Estimates, from a fitted model

Columns: ML-estimated fundamental gap [electronvolts]; ML-estimated compression modulus [GPa]
Ga4O5: 4.10 120
Cs6Ba9S15Cl8: 3.07 25
Be₀.₂Ga₂Hg₀.₈Te₄: 1.30 35
Cu₁.₄₆Co₀.₅₄O: 1.89 110
K₂CeV₂O₈: 2.16 47
BiGeTaS₆: 1.38 33
Mg₀.₉₉Ba₀.₀₁Ta₂O₆: 4.23 200
Zn₀.₉₇Cu₀.₀₃O: 3.20 140